Rough figures, taken from calculations and perturbed at random.

[approximate r2SCAN] The binding energy (positive if they attract) (C_O(+2) + H_i(+1) → C_O–H_i(+3)) for the H_i-C_O complex in monoclinic HfO2 (P21/c, No. 14) is about 0.82 eV.
Applied to the Fe_Ga-C_O complex in β-Ga2O3, approximate HSE06 gives the binding energy (positive if they attract) (Fermi level at the conduction band's bottom) as about -0.27 eV.
The table lists the approximate HSE06 binding energy (positive if they attract) (Fermi level at the conduction band's bottom) for the Ga_Zr-C_O complex in monoclinic ZrO2 (P21/c, No. 14) as 0.39 eV.
System: the V_O-Ti_Hf complex in ferroelectric orthorhombic HfO2 (remark: the host may rearrange around Ti_Hf(+2)); functional: approximate HSE06; binding energy (positive if they attract) (Fermi level at the host's own trapped hole's level): 0.44 eV.
Approximate HSE06 predicts the binding energy (positive if they attract) (Fermi level at mid-gap) for the V_F-O_F complex in fluorite CaF2 to be about 0.79 eV.
Going by approximate r2SCAN, the binding energy (positive if they attract) (Al_Zr(+1) + Ti_Hf(+1) → Al_Zr–Ti_Hf(+2)) for the Ti_Hf-Al_Zr complex in ZrHfO4 (Pc, No. 7, ordered arrangement of the alloy atoms) (remark: the host may rearrange around Al_Zr–Ti_Hf(+2); the host may rearrange around Al_Zr(+1)) should be 0.32 eV.
The table lists the approximate r2SCAN binding energy (positive if they attract) (Se_S(0) + W_Mo(0) → Se_S–W_Mo(0)) for Se on S's site next to W on Mo's site in 2H-MoS2 (P63/mmc) as -0.3 eV.
For the Ga_Si-Ga_Si complex in alpha-quartz SiO2 (remark: the host may rearrange around Ga_Si–Ga_Si(+1)), the approximate PBE0 binding energy (positive if they attract) (Ga_Si(0) + Ga_Si(+1) → Ga_Si–Ga_Si(+1)) is about 0.97 eV.
When the V_Hf-Si_Hf complex in HfSiO4 (I41/amd, No. 141) (remark: the host may rearrange around Si_Hf–v_Hf(+3); the host may rearrange around v_Hf(+2)) is treated with approximate r2SCAN, the binding energy (positive if they attract) (Si_Hf(+1) + v_Hf(+2) → Si_Hf–v_Hf(+3)) is about 2.1 eV.
The approximate r2SCAN functional places the binding energy (positive if they attract) (Mg_In(-1) + N_O(+3) → Mg_In–N_O(+2)) for the N_O-Mg_In complex in bixbyite In2O3 at 2.40 eV.
Next is As on Si's site next to Ti on Si's site in 4H-SiC (P63mc), where approximate r2SCAN puts the binding energy (positive if they attract) (As_Si(+1) + Ti_Si(-1) → As_Si–Ti_Si(0)) at about 0.60 eV.
System: Al on Zr's site next to Sc on Zr's site in monoclinic ZrO2 (P21/c); functional: approximate HSE06; binding energy (positive if they attract) (Al_Zr(-1) + Sc_Zr(-1) → Al_Zr–Sc_Zr(-2)): about -0.05 eV.
Within approximate r2SCAN, the binding energy (positive if they attract) (In_Ga(0) + Li_Ga(-2) → In_Ga–Li_Ga(-2)) for the Li_Ga-In_Ga complex in GaN comes to 0.27 eV.
For reference, the approximate PBE0 binding energy (positive if they attract) (C_B(+1) + Si_B(0) → C_B–Si_B(+1)) for the Si_B-C_B complex in h-BN (P63/mmc, No. 194) is about -0.1 eV.
